Ag6Ga2Nb (space group P-1, No. 2) by ML-r2SCAN → interband contribution to ε2 at 1.25 eV 36
CaCu6Ga6 (space group Immm) by ML-r2SCAN → interband contribution to ε2 at 1.25 eV 37
Co6Mn2Pt3Si6V6 (space group P4/mbm, No. 127) by ML-r2SCAN → interband contribution to ε2 at 1.25 eV 30
Ca2Cu2Sn (space group C2/c, No. 15) by ML-r2SCAN → interband contribution to ε2 at 1.25 eV 35